# Surrogate-model predictions for materials that may not exist

When As16Ga5K3MgSn [P3m1, no. 156] (temperature: 300) is calculated with ML-r²SCAN+rVV10, the isotopically pure average lattice thermal conductivity at 300 K (r2SCAN, BTE) is 2.54 W/m·K.
We ran ML-DFT (r2SCAN) on the CaSeTeY(100) surface [F-43m, no. 216] and found that its surface energy per unit area is 0.40 J/m^2.